Machine-learning estimates, not calculations

formula; theory; remark; work of separation [J/m²]
Ru(0001)–Al-terminated Nb2AlC(0001) interface; ML-estimated r2SCAN+rVV10; this method has passed no lab check, and failed one on pairs that react; 4.79
film of Cu3NbSe4(110) on orthorhombic BaTiO3(010); ML-estimated r2SCAN+rVV10; -; 0.84
film of Ti3AlC2(0001) on Rh(100); ML-estimated r2SCAN+rVV10; -; 6.21
film of Pt(111) on Ba2ZnN2(001); ML-estimated r2SCAN+rVV10; this method failed a lab check: work of separation; 1.6